Estimates for ideal, clean interfaces

| crystal | functional | remark | ideal work of separation [J/m^2] |
|---|---|---|---|
| ZnTiO3 (0001) covered by Al (001) | ML-predicted r2SCAN+rVV10 | this method failed a lab check: a work of adhesion's change between two substrates | 1.1 |